At the ML model of a dielectric-dependent hybrid with spin–orbit coupling level, a BaZrO3/AgTaO3 heterostructure, coherently strained to (001)-oriented SmScO3 (remark: this method failed a lab check) shows a conduction band offset ΔEc (positive if lower in the first layer) of -1.11 eV.
According to an ML model of a dielectric-dependent hybrid with spin–orbit coupling, a SrSnO3/KNb0.5Sb0.5O3 heterostructure, coherently strained to (001)-oriented BaTiO3 (remark: this method failed a lab check) has a conduction band offset ΔEc (positive if lower in the first layer) of 0.22 eV.
At the ML model of a dielectric-dependent hybrid with spin–orbit coupling level, a β-Ga2O3/β-Al0.5In0.5GaO3 heterostructure, coherently strained to (−201)-oriented β-Al0.5In0.25Ga1.25O3 (remark: this method failed a lab check) shows a conduction band offset ΔEc (positive if lower in the first layer) of 0.17 eV.
According to an ML model of a dielectric-dependent hybrid with spin–orbit coupling, a β-Al0.25In0.25Ga1.5O3/β-AlGaO3 heterostructure, coherently strained to (001)-oriented β-Al0.75In0.25GaO3 (remark: this method failed a lab check) has a conduction band offset ΔEc (positive if lower in the first layer) of 0.89 eV.
At the ML model of a dielectric-dependent hybrid with spin–orbit coupling level, CaSnO3/KTa0.25Sb0.75O3 on SrSnO3(001) (remark: this method failed a lab check) shows a conduction band offset ΔEc (positive if lower in the first layer) of -1.58 eV.
According to an ML model of a dielectric-dependent hybrid with spin–orbit coupling, a Ba0.5Sr0.5HfO3/PbGeO3 heterostructure, coherently strained to (001)-oriented Ba0.5Sr0.5TiO3 (remark: this method failed a lab check) has a conduction band offset ΔEc (positive if lower in the first layer) of -3.77 eV.
At the ML model of a dielectric-dependent hybrid with spin–orbit coupling level, β-In0.25Ga1.75O3/β-Al1.25In0.25Ga0.5O3 on β-AlGaO3(010) (remark: this method failed a lab check) shows a conduction band offset ΔEc (positive if lower in the first layer) of 1.04 eV.
According to an ML model of a dielectric-dependent hybrid with spin–orbit coupling, a Sr0.5Ca0.5TiO3/KNb0.5Sb0.5O3 heterostructure, coherently strained to (001)-oriented PbHfO3 (remark: this method failed a lab check) has a conduction band offset ΔEc (positive if lower in the first layer) of 0.11 eV.